Estimated by a model fitted to DFT

1. P63/mmc GaSe(0001) on P-31m Li2ZrF6(10-11): estimated r2SCAN+rVV10 work of separation 0.18 J/m²
2. orthorhombic Cr3C2(001)/rhombohedral Ba2NF(10-14) interface: estimated r2SCAN+rVV10 (remark: this method failed a lab check: work of separation) work of separation 1.88 J/m²
3. hexagonal SrAg5(0001)/tetragonal HfH2(101) interface: estimated r2SCAN+rVV10 work of separation 1.86 J/m²
4. SnSe(100) (Pnma)/cubic YNiSb(110) interface: estimated r2SCAN+rVV10 work of separation 1.11 J/m²
5. cubic Rh2P(110)/rhombohedral Sb2Te3(0001) interface: estimated r2SCAN+rVV10 (remark: this method failed a lab check: work of separation) work of separation 1.19 J/m²
6. rhombohedral B6O(10-11)/hexagonal BaAl2O4(0001) interface: estimated r2SCAN+rVV10 work of separation 3.19 J/m²
7. orthorhombic Pd7Se4(010)/hexagonal Pt2Ge(10-10) interface: estimated r2SCAN+rVV10 work of separation 2.35 J/m²
8. cubic PtAl(100)/cubic MgS(100) interface: estimated r2SCAN+rVV10 (remark: this method failed a lab check: work of separation) work of separation 0.71 J/m²
9. P63/mmc WB2(0001) on P6/mmm ScB2(10-11): estimated r2SCAN+rVV10 work of separation 4.32 J/m²
10. cubic CuAu3(100)/rhombohedral Pd20Te7(01-12) interface: estimated r2SCAN+rVV10 work of separation 2.44 J/m²
11. cubic VTc(110)/orthorhombic Ti2Se(010) interface: estimated r2SCAN+rVV10 work of separation 3.77 J/m²
12. hexagonal PbI2(0001)/cubic SrF2(111) interface: estimated r2SCAN+rVV10 work of separation 0.18 J/m²